Estimates for ideal, clean interfaces

ML-estimated r²SCAN+rVV10 gives Fm-3m Cu(100) on P-4m2 Ga2AsP(001) [zincblende (100)] (remark: this method failed a lab check: work of separation) an ideal work of separation of 1.95 J m-2.

ML-estimated r²SCAN+rVV10 gives Ga2AsP(100) [zincblende (110)] with a Bi2O2Se(103) overlayer an ideal work of separation of 0.76 J m-2.

ML-estimated r²SCAN+rVV10 gives Ti3Al(0001) with a Mg(0001) overlayer an ideal work of separation of 2.36 J m-2.

ML-estimated r²SCAN+rVV10 predicts that PtS(100) with a Rh(111) overlayer (remark: this method failed a lab check: work of separation) has an ideal work of separation of 2.34 J m-2.

ML-estimated r²SCAN+rVV10 gives Cu3Al(001) with a Ni3Si(111) overlayer an ideal work of separation of 3.86 J m-2.

ML-estimated r²SCAN+rVV10 gives TiAlN2(001) [rock salt (100)] with a Pd7Se2(10-1) overlayer an ideal work of separation of 2.49 J m-2.

ML-estimated r²SCAN+rVV10 gives I4/mmm Pt2Si(101) on Pm-3m HoTl(110) an ideal work of separation of 3.04 J m-2.

ML-estimated r²SCAN+rVV10 gives K3Bi(0001) with an YGe3(001) overlayer (remark: this method failed a lab check: work of separation) an ideal work of separation of 0.8 J m-2.

ML-estimated r²SCAN+rVV10 predicts that InAs(110) with a NdAlO3(11-20) overlayer has an ideal work of separation of 0.77 J m-2.

ML-estimated r²SCAN+rVV10 gives V2O5(001) with a BaSiF6(11-20) overlayer an ideal work of separation of 0.15 J m-2.

ML-estimated r²SCAN+rVV10 predicts that ZrNi3(0001) with a MoSi2(110) overlayer has an ideal work of separation of 4.34 J m-2.

ML-estimated r²SCAN+rVV10 predicts that Ti2AlN(0001) with a TmAu(110) overlayer has an ideal work of separation of 3.23 J m-2.

ML-estimated r²SCAN+rVV10 predicts that CrB(010) with an Er(10-10) overlayer has an ideal work of separation of 3.98 J m-2.

ML-estimated r²SCAN+rVV10 gives Pmmn Cu3Al(001) on R-3c Zr3O(0001) an ideal work of separation of 3.68 J m-2.

ML-estimated r²SCAN+rVV10 predicts that ZrTe5(010) with a TiW(111) [bcc (111)] overlayer has an ideal work of separation of 2.37 J m-2.

ML-estimated r²SCAN+rVV10 predicts that TiAl3(112) with a NdGa2(0001) overlayer has an ideal work of separation of 2.53 J m-2.

ML-estimated r²SCAN+rVV10 predicts that BaSnO3(110) with an Y3Ge5(001) overlayer (remark: this method failed a lab check: work of separation) has an ideal work of separation of 1.95 J m-2.

ML-estimated r²SCAN+rVV10 gives AlP(110) with an Ir2Si(001) overlayer (remark: this method failed a lab check: work of separation) an ideal work of separation of 2.65 J m-2.

ML-estimated r²SCAN+rVV10 gives Sr(111) on BaO(110) (rock salt structure) (remark: this method failed a lab check: a work of adhesion's change between two substrates) an ideal work of separation of 0.88 J m-2.

ML-estimated r²SCAN+rVV10 gives HfRu(110) with a LaZn(110) overlayer an ideal work of separation of 2.92 J m-2.

ML-estimated r²SCAN+rVV10 gives Pm-3m TmAu(100) on P213 RhSi(100) an ideal work of separation of 3.37 J m-2.

ML-estimated r²SCAN+rVV10 gives MgBr2(0001) with a LuPd(100) overlayer (remark: this method failed a lab check: work of separation) an ideal work of separation of 0.32 J m-2.

ML-estimated r²SCAN+rVV10 predicts that Pm-3m HfRu(110) on I41md NbAs(001) has an ideal work of separation of 4.26 J m-2.

ML-estimated r²SCAN+rVV10 gives YScO3(001) with a Be(0001) overlayer (remark: this method failed a lab check: work of separation) an ideal work of separation of 1.65 J m-2.